Estimates, from a fitted model

For each compound: ML-estimated heat of formation [eV/atom]; ML-estimated shear modulus [GPa]; ML-estimated melting point T_m [K]; ML-estimated room-temperature thermal conductivity [W m⁻¹ K⁻¹]
Te2GeH4O10, -1.24 37 817 2.77
Cs2KNdCl6 (cesium potassium neodymium chloride), -2.48 9 1123 0.71
Sr2Mn10NbO15 (strontium manganese niobium oxide), -2.30 52 1730 2.32
NaNiHCl4, -1.27 11 648 1.35
NH4Fe(SeO4)2, -0.94 17 614 1.68
Ti4Sb (titanium antimonide), -0.40 49 1824 8.7
intermetallic CuLi3, 0.00 10 590 84
Y2Te2O7, -2.48 41 1545 2.21
SmOF, -4.18 65 2456 4.87
O3Hg4, -0.46 14 752 1.38
SrPb3F8 (strontium lead fluoride), -2.80 26 1151 0.86
intermetallic MnGa2, -0.19 60 1073 11.8
Na2PtF6 (sodium platinum fluoride), -2.27 17 835 1.81
Zr3P4 (zirconium phosphide), -1.33 68 2154 5.4
AgH (Fm-3m), 0.19 19 708 4.10
intermetallic K3Ni2, 0.15 4.1 573 16.7